Neural-network predictions for materials that may not exist (not calculations)

ML-r2SCAN meta-GGA gives Na4SnS4 (P-42_1c) (T = 300 K) a lattice thermal conductivity κl in the absence of isotopic disorder of 1.0 W/(m K).